Estimated by a model fitted to DFT

wurtzite ZnO (P6_3mc), C-on-O substitution next to a Cl-on-O substitution by ML-predicted HSE06 (remark: shallow levels aren't counted) -> ε(+/0) − Ev 1.62 eV
quartz (SiO2) (P3_221), Ag-on-Si substitution next to Na at an interstitial site by surrogate HSE06 -> binding energy Eb (Ag(Si)^3- + Na(i)^+ → (Ag(Si)-Na(i))^2-, positive means attraction) 3.15 eV
bixbyite In2O3 (Ia-3), Mo-on-In substitution next to Cr at an interstitial site by ML-predicted HSE06 -> binding energy Eb (neutral pair from neutral constituents, positive means attraction) 0.72 eV
B1 MgO, Lu-on-Mg substitution next to a S-on-O substitution by estimated HSE06 (remark: shallow levels aren't counted) -> ε(+/0) − Ev 6.24 eV
HfO2 (Pca21), B on Hf's site next to W on Hf's site by ML-HSE06 -> binding energy Eb (B(Hf)^2- + W(Hf)^4- → (B(Hf)-W(Hf))^6-, positive means attraction) -0.31 eV
zinc-blende AlAs, C-on-As substitution next to a Lu-on-Al substitution by estimated HSE06 -> binding energy Eb (C(As)^- + Lu(Al)^0 → (C(As)-Lu(Al))^-, positive means attraction) 0.25 eV
Si (Fd-3m), Ru migration by the interstitial mechanism, diamond-cubic, charge +1 by ML-r²SCAN -> migration barrier 0.91 eV
beta-Ga2O3 (C2/m), Cd-on-Ga substitution next to a Li-on-Ga substitution by ML-estimated HSE06 (remark: shallow levels aren't counted) -> ε(2-/3-) − Ev 2.29 eV